# Properties predicted by machine learning for materials that may not exist (not calculations)

Mn3GeN5 in I4/mcm
functional: ML-r2SCAN+rVV10
formation energy per atom: -0.27 eV/atom

Bi3OSe3 in P63/m
functional: ML-r2SCAN+rVV10
formation energy per atom: -0.51 eV/atom

BaCuNSb in P4/nmm
functional: ML-r2SCAN+rVV10
formation energy per atom: -0.48 eV/atom

Cs2BeCl4 in Pnma
functional: ML-r2SCAN+rVV10
formation energy per atom: -2.19 eV/atom